Within ML-r2SCAN with spin–orbit coupling, AcGaWO6 (P312, no. 149) is found to have a hole-band spin splitting of 40.5 meV.
BaBiCuSe3 (P21/m, no. 11) was studied in ML-r2SCAN with spin–orbit coupling, where its hole-band spin splitting equals 0.0 meV.
Hg3Te2Br2 (I213) was studied in ML-r2SCAN with spin–orbit coupling, where its hole-band spin splitting equals 22.4 meV.
Sr3Li4Sn6I16Br6 (P-1, no. 2) was studied in ML-r2SCAN with spin–orbit coupling, where its hole-band spin splitting equals 0.0 meV.
Within ML-r2SCAN with spin–orbit coupling, CsBiP2S6 (P21, no. 4) is found to have a hole-band spin splitting of 6.5 meV.
C20H11ClP2O3 (P-1, no. 2) was studied in ML-r2SCAN with spin–orbit coupling, where its hole-band spin splitting equals 0.0 meV.
CH6P8O5 (P21/m, no. 11) was studied in ML-r2SCAN with spin–orbit coupling, where its hole-band spin splitting equals 0.0 meV.
Within ML-r2SCAN with spin–orbit coupling, CaSn3S4 (Cm, no. 8) is found to have a hole-band spin splitting of 9.4 meV.
Cs2PdBr4 (P4/mmm, no. 123) was studied in ML-r2SCAN with spin–orbit coupling, where its hole-band spin splitting equals 0.0 meV.
Li5SbBr2 (Immm, no. 71) was studied in ML-r2SCAN with spin–orbit coupling, where its hole-band spin splitting equals 0.0 meV.
Within ML-r2SCAN with spin–orbit coupling, CaAs2S4 (Pnma, no. 62) is found to have a hole-band spin splitting of 0.0 meV.
Sr2In2SnS7 (P21/m, no. 11) was studied in ML-r2SCAN with spin–orbit coupling, where its hole-band spin splitting equals 0.0 meV.
Li2Ga5Co10Ag3O20 (P-1, no. 2) was studied in ML-r2SCAN with spin–orbit coupling, where its hole-band spin splitting equals 0.0 meV.
KMgBrCl3 (P213, no. 198) was studied in ML-r2SCAN with spin–orbit coupling, where its hole-band spin splitting equals 1.4 meV.
C8H7BrO (Cc) was studied in ML-r2SCAN with spin–orbit coupling, where its hole-band spin splitting equals 0.4 meV.
Within ML-r2SCAN with spin–orbit coupling, BaNa2SiSe4 (I222, no. 23) is found to have a hole-band spin splitting of 0.7 meV.
Within ML-r2SCAN with spin–orbit coupling, KVO(P2O7) (P21/c) is found to have a hole-band spin splitting of 0.0 meV.
Within ML-r2SCAN with spin–orbit coupling, Zn2Si2SnO8 (Imma) is found to have a hole-band spin splitting of 0.0 meV.
Within ML-r2SCAN with spin–orbit coupling, CaLa2Se4 (Fd-3m) is found to have a hole-band spin splitting of 0.0 meV.
CuF (P21/c) was studied in ML-r2SCAN with spin–orbit coupling, where its hole-band spin splitting equals 0.0 meV.
Within ML-r2SCAN with spin–orbit coupling, LiBePSe4 (I-4, no. 82) is found to have a hole-band spin splitting of 12.7 meV.
Within ML-r2SCAN with spin–orbit coupling, Tl3NbSe4 (I-43m, no. 217) is found to have a hole-band spin splitting of 16.2 meV.
Na6TlInF12 (P1, no. 1) was studied in ML-r2SCAN with spin–orbit coupling, where its hole-band spin splitting equals 3.4 meV.
SrScCuSe3 (Cmcm, no. 63) was studied in ML-r2SCAN with spin–orbit coupling, where its hole-band spin splitting equals 0.0 meV.